Estimates, from a fitted model

compound | ML-estimated refractive index
SrNdCuO₂(BO₃): 2.09
Y₀.₉Dy₀.₁AsO₄: 1.80
ErSr2H3O5: 1.75
Rb₃GdCl₆: 1.54
AgIn(ZrO₃)₂: 2.10
Tl₂NaTiF₆: 1.70
Rb₃PO₄: 1.55
Ca₃PBr₃: 2.12
R3̄m GeCl₂: 2.05
Pa-3 SiN1.98O0.02: 2.24
K₂Ba₂S₃O₁₂: 1.59
(NH₄)₂PdCl₆: 1.77
Ta₃Fe₃I₂O₂F₂₇: 1.57
Na2PrH4Cl0.95I0.05O4: 1.62
EuGa₄Se₇: 2.57
Na₀.₀₁Ca₁.₉₉Al₀.₀₁Cu₀.₀₁SiO₄: 1.69
In₃Ag₁₁TeAs₆S₂₄: 2.63
N₂H₈SnCl₅.₉₄Br₀.₀₆: 1.68
Ba₀.₂₅₉Sr₀.₂₅₂Ca₀.₄₀₅Sn₀.₀₈₄F₂: 1.49
C2/m Cs₂Hg₂CoCl₈: 1.73
Na₂MgPt₂O₆: 2.24
P213 Rb2Be2Cr3O12: 1.81
LaLiO₆Si₂: 1.71
Cs₂Cr₃Pb₂O₁₂: 2.02
Li2WO6H4: 1.63
Cs₂CuH₁₂W₂O₁₄: 1.66
Mg2.77Fe0.23P2O8: 1.56
Li₃Ag₃Co₂F₁₂: 1.61
Sr2V4Te3O18: 2.11
SnOSe: 2.77
Rb2Cd2Se3O12: 1.65
NaH3AlAs2NO10: 1.63